Surrogate-model predictions

P6$_3$/mmc V$_2$AlC(0001) on Pca2$_1$ HfO$_2$(100) by surrogate r2SCAN+rVV10 (remark: this method failed a lab check: work of separation) → interfacial work of separation 2.55 J/m²
Fd$\bar{3}$m Ti$_2$C(100) on P4/mmm TaRu(110) by surrogate r2SCAN+rVV10 → interfacial work of separation 3.99 J/m²
Cmm2 V$_2$MoO$_8$(010) on Fm$\bar{3}$m Rb$_2$SnCl$_6$(111) by surrogate r2SCAN+rVV10 → interfacial work of separation 0.27 J/m²
P6/mmm NbB$_2$(10$\bar{1}$1) on R$\bar{3}$m Bi$_4$Te$_3$(10$\bar{1}$4) by surrogate r2SCAN+rVV10 (remark: this method failed a lab check: work of separation) → interfacial work of separation 1.19 J/m²
Fm$\bar{3}$m Cu(111) on Pm$\bar{3}$m NdCd(110) by surrogate r2SCAN+rVV10 → interfacial work of separation 2.5 J/m²
Fm$\bar{3}$m Fe$_3$Si(110) on Fm$\bar{3}$m Na$_2$Se(111) by surrogate r2SCAN+rVV10 (remark: this method failed a lab check: work of separation) → interfacial work of separation 0.6 J/m²
Fm$\bar{3}$m Li$_2$S(110) on P4/mbm RbAlF$_4$(100) by surrogate r2SCAN+rVV10 → interfacial work of separation 0.68 J/m²
P$\bar{6}$m2 WN(10$\bar{1}$0) on P$\bar{3}$m1 Ba$_5$Ta$_4$O$_{15}$(0001) by surrogate r2SCAN+rVV10 (remark: this method failed a lab check: work of separation) → interfacial work of separation 0.56 J/m²
P6/mmm NbAu$_2$(10$\bar{1}$0) on R$\bar{3}$m RbHoSe$_2$(10$\bar{1}$4) by surrogate r2SCAN+rVV10 (remark: this method failed a lab check: work of separation) → interfacial work of separation 1.8 J/m²
P6/mmm BaAg$_5$(0001) on Im$\bar{3}$m Mo(111) by surrogate r2SCAN+rVV10 → interfacial work of separation 2.56 J/m²
I$\bar{4}$2m Cu$_2$CdSiTe$_4$(001) on P4/nmm SrHBr(001) by surrogate r2SCAN+rVV10 → interfacial work of separation 0.31 J/m²
V(110) coating on SiO$_2$(001) (α-cristobalite type) by surrogate r2SCAN+rVV10 (remark: this method failed a lab check: a work of adhesion's change between two substrates) → interfacial work of separation 3.17 J/m²